Rough figures, taken from calculations and perturbed at random.

Question: For a face-centered cubic Th(110) contact on tetragonal LaCuOSe(100) (remark: this method failed a lab check: a barrier's change between two metals on one substrate), what is the electron barrier in approximate r²SCAN+rVV10 with HSE06 band edges? Answer: about 0.95 eV.
For reference, the approximate r²SCAN (VASP, relaxed) shift of the electron barrier for Sn_Ge at the a-Ti0.50(Si,Ge)0.50/Si0.5Ge0.5 contact (plane 2, site 5, 3 Ge + 1 Si neighbours, wide sample 9) is -0.1 eV.
The short answer is that the approximate HSE segregation energy (from the interior of Ge) for Si substituting for Ge at the interface between GaAs and the Ge(110) substrate (1.46×10¹⁴ atoms/cm²) is -0.05 eV.
For reference, the approximate r²SCAN segregation energy at the deepest site for titanium containing dissolved zirconium at 550 kelvin is about -0.1 eV.
Using approximate HSE, we find that the metastable transition level below conduction band (+2/+1) for Sr on Hf's site next to W on Hf's site in HfZrO4 (Pc, an ordered alloy) (remark: the host may rearrange around Sr_Hf–W_Hf(+2)) is 4.72 eV.
